# Machine-learning estimates for real and hypothetical materials

[ML-r2SCAN+rVV10 with HSE06 band edges] Ca2SiO4 (100) (Pnma) with a ZrN (100) (Fm-3m) overlayer, coincidence cell 2 (remark: this method failed a lab check): n-type SBH = 1.03 eV
[ML-HSE06] Cs2Na2ThO4 in C2/m: estimated bandgap = 3.62 eV
[ML-r2SCAN] Rh28Sn4NiTi6 in P4mm, No. 99: estimated bandgap = 0.00 eV
[ML-r2SCAN] CaZrS3O12 in R3c, No. 161: effective mass (holes) = 12.7 m_e
[ML-r2SCAN+rVV10 with HSE06 band edges] LiF (100) (Fm-3m)/MgTa2O6 (100) (P4_2/mnm) heterojunction, coincidence cell 2: band offset VBM(film) − VBM(substrate) = -2.14 eV
[ML-r2SCAN] Pd3Cd3Tl2Li2F16 in I-42m, No. 121: electron effective mass m* = 4.2 m_e
[ML-HSE06+D3] Pd7CoSe16O40 in P-1, No. 2: estimated bandgap = 2.41 eV
[ML-r2SCAN+rVV10] Cu2SnTe3 (121) (Imm2)/InSe (0001) (P6_3/mmc) stack (remark: this method failed a lab check): work of separation = 0.20 J/m2
[ML-r2SCAN with hybrid band edges] a-Ga0.7La0.3O1.5/4H-SiC interface (remark: a learned potential made the glass; this method failed a lab check): electron injection barrier = -0.32 eV
[ML-r2SCAN+rVV10] Nd4Gd4Te3P3Pb2 in I4/mmm: modulus of rigidity (G) = 39.9 GPa
[ML-r2SCAN+rVV10] Sc2GeS3 in P-3m1, No. 164: modulus of rigidity (G) = 30.4 GPa
[ML-r2SCAN] RbBi2Te3Pd15 in P-6, No. 174: bulk modulus B = 93 GPa